Estimates, from a fitted model

NBr3 (ML-estimated thermal conductivity κ: 0.327 W/(m K))
ML-estimated Debye temperature θ_D of Cs0.96Rb0.04F at 300 K: 167 K
Property summary for Si0.8Sn0.2O2: ML-estimated band gap, 5.6 eV.
# room-temperature ML-estimated total thermal conductivity for MgAgBi
value = '0.353 W/(cm K)'
Here we consider VCo, which has an ML-estimated elastic constant c44 of 193 GPa.
CaNiPHO5 (#19); ML-estimated volume per atom; 10.67 Å³
At ambient conditions the ML-estimated unit-cell parameter a of Ge5Pr2Re3 (#128) is 10.3 Å.
Importantly, the ML-estimated a lattice parameter of Ba3Cr2O9 (#167) is 7.20 Å.
Importantly, the ML-estimated work function of aluminum monosulfide is 4.30 eV.
Yes — the room-temperature ML-estimated band gap of In0.97Sc0.03Te is 0.16 eV.
MnMg2 is known to have a room-temperature ML-estimated indentation hardness of 1.1 GPa.
Summary
Sr3MgGeP4
ML-estimated average atomic volume: 25.4 Å³